amorphous 40Al₂O₃·51.9TiO₂·8.1In₂O₃ was studied in ML-r2SCAN with HSE06's shift (remark: a learned potential made the glass; this method failed a lab check), where its estimated Tauc-plot optical bandgap equals 4.28 eV.
amorphous La50Si44Y6 oxynitride with 39% N was studied in ML-r2SCAN with HSE06's shift (remark: a learned potential made the glass; this method failed a lab check), where its estimated Tauc-plot optical bandgap equals 3.89 eV.
amorphous Al oxynitride with 64% N was studied in ML-r2SCAN with HSE06's shift (remark: a learned potential made the glass; this method failed a lab check), where its estimated Tauc-plot optical bandgap equals 3.98 eV.
Within ML-r2SCAN with HSE06's shift, amorphous 55MgO·45HfO₂ (remark: a learned potential made the glass; this method failed a lab check) is found to have an estimated Tauc-plot optical bandgap of 5.51 eV.
Within ML-r2SCAN with HSE06's shift, amorphous Ti33Zr28Hf28Ta11 oxide (remark: a learned potential made the glass; this method failed a lab check) is found to have an estimated Tauc-plot optical bandgap of 4.33 eV.
Within ML-r2SCAN with HSE06's shift, amorphous 50.7HfO₂·20.9Al₂O₃·17.9La₂O₃·10.4Y₂O₃ (remark: a learned potential made the glass; this method failed a lab check) is found to have an estimated Tauc-plot optical bandgap of 5.64 eV.
Within ML-r2SCAN with HSE06's shift, amorphous Ge₈₄S₁₆ (remark: a learned potential made the glass; this method failed a lab check) is found to have an estimated Tauc-plot optical bandgap of 0.40 eV.
Within ML-r2SCAN with HSE06's shift, amorphous 47SiO₂·32ZrO₂·21HfO₂ (remark: a learned potential made the glass; this method failed a lab check) is found to have an estimated Tauc-plot optical bandgap of 5.63 eV.
amorphous 43.6Ta₂O₅·49.6SiO₂·6.8Y₂O₃ was studied in ML-r2SCAN with HSE06's shift (remark: a learned potential made the glass; this method failed a lab check), where its estimated Tauc-plot optical bandgap equals 4.95 eV.
Within ML-r2SCAN with HSE06's shift, amorphous Sn₆Ge₃₈Se₅₆ (remark: a learned potential made the glass; this method failed a lab check) is found to have an estimated Tauc-plot optical bandgap of 1.13 eV.
amorphous Al oxynitride with 87% N was studied in ML-r2SCAN with HSE06's shift (remark: a learned potential made the glass; this method failed a lab check), where its estimated Tauc-plot optical bandgap equals 3.82 eV.
amorphous 57.9Al₂O₃·17.5B₂O₃·15.8SiO₂·8.8CaO was studied in ML-r2SCAN with HSE06's shift (remark: a learned potential made the glass; this method failed a lab check), where its estimated Tauc-plot optical bandgap equals 6.14 eV.
Within ML-r2SCAN with HSE06's shift, amorphous Ta₀.₆₄Y₀.₃₆O₀.₈₅₆N₀.₈₅₆ (remark: a learned potential made the glass; this method failed a lab check) is found to have an estimated Tauc-plot optical bandgap of 3.28 eV.
Within ML-r2SCAN with HSE06's shift, amorphous Al75Ta25 oxide (remark: a learned potential made the glass; this method failed a lab check) is found to have an estimated Tauc-plot optical bandgap of 5.04 eV.
Within ML-r2SCAN with HSE06's shift, amorphous Nb₄₃In₁₂Te₄₅ (remark: a learned potential made the glass; this method failed a lab check) is found to have an estimated Tauc-plot optical bandgap of 1.52 eV.
amorphous Ge₃₇As₂₉P₅Te₂₉ was studied in ML-r2SCAN with HSE06's shift (remark: a learned potential made the glass; this method failed a lab check), where its estimated Tauc-plot optical bandgap equals 0.42 eV.
Within ML-r2SCAN with HSE06's shift, amorphous Sb85Nb15 oxide (remark: a learned potential made the glass; this method failed a lab check) is found to have an estimated Tauc-plot optical bandgap of 3.40 eV.
amorphous 55Al₂O₃·24Bi₂O₃·21P₂O₅ was studied in ML-r2SCAN with HSE06's shift (remark: a learned potential made the glass; this method failed a lab check), where its estimated Tauc-plot optical bandgap equals 4.49 eV.
Within ML-r2SCAN with HSE06's shift, amorphous Sn73In14Co13 oxide (remark: a learned potential made the glass; this method failed a lab check) is found to have an estimated Tauc-plot optical bandgap of 2.28 eV.
amorphous 66.7Al₂O₃·33.3TiO₂ was studied in ML-r2SCAN with HSE06's shift (remark: a learned potential made the glass; this method failed a lab check), where its estimated Tauc-plot optical bandgap equals 4.35 eV.
Within ML-r2SCAN with HSE06's shift, amorphous Hf63Mg20La9Si8 oxide (remark: a learned potential made the glass; this method failed a lab check) is found to have an estimated Tauc-plot optical bandgap of 5.67 eV.
amorphous As₂₁Te₄₇Se₃₂ was studied in ML-r2SCAN with HSE06's shift (remark: a learned potential made the glass; this method failed a lab check), where its estimated Tauc-plot optical bandgap equals 0.81 eV.
Within ML-r2SCAN with HSE06's shift, amorphous 43SiO₂·26SrO·23MgO·8GeO₂ (remark: a learned potential made the glass; this method failed a lab check) is found to have an estimated Tauc-plot optical bandgap of 5.54 eV.
Within ML-r2SCAN with HSE06's shift, amorphous Ge₁₀Sb₁₂Te₇₈ (remark: a learned potential made the glass; this method failed a lab check) is found to have an estimated Tauc-plot optical bandgap of 0.53 eV.
Within ML-r2SCAN with HSE06's shift, amorphous Y71B29 oxynitride with 71% N (remark: a learned potential made the glass; this method failed a lab check) is found to have an estimated Tauc-plot optical bandgap of 3.17 eV.
amorphous Zr94Sr6 oxide was studied in ML-r2SCAN with HSE06's shift (remark: a learned potential made the glass; this method failed a lab check), where its estimated Tauc-plot optical bandgap equals 5.10 eV.
amorphous 67.4TiO₂·12.2Ta₂O₅·16.3GeO₂·4.1Nb₂O₅ was studied in ML-r2SCAN with HSE06's shift (remark: a learned potential made the glass; this method failed a lab check), where its estimated Tauc-plot optical bandgap equals 4.19 eV.
a-Si<sub>0.71</sub>Li<sub>0.15</sub>B<sub>0.09</sub>Ge<sub>0.05</sub>O<sub>x</sub>N<sub>y</sub> (N/(N+O) = 0.89) was studied in ML-r2SCAN with HSE06's shift (remark: a learned potential made the glass; this method failed a lab check), where its estimated Tauc-plot optical bandgap equals 4.42 eV.
Within ML-r2SCAN with HSE06's shift, amorphous Zn₁₄As₁₆Sb₁₄S₅₆ (remark: a learned potential made the glass; this method failed a lab check) is found to have an estimated Tauc-plot optical bandgap of 1.97 eV.
amorphous Hf90As10 oxide was studied in ML-r2SCAN with HSE06's shift (remark: a learned potential made the glass; this method failed a lab check), where its estimated Tauc-plot optical bandgap equals 5.13 eV.
amorphous Si₀.₆₉Ca₀.₂₂Ba₀.₀₉O₀.₇₄₂N₀.₆₃₂ was studied in ML-r2SCAN with HSE06's shift (remark: a learned potential made the glass; this method failed a lab check), where its estimated Tauc-plot optical bandgap equals 4.92 eV.
amorphous Hf36Ni24Nb24W16 oxide was studied in ML-r2SCAN with HSE06's shift (remark: a learned potential made the glass; this method failed a lab check), where its estimated Tauc-plot optical bandgap equals 4.13 eV.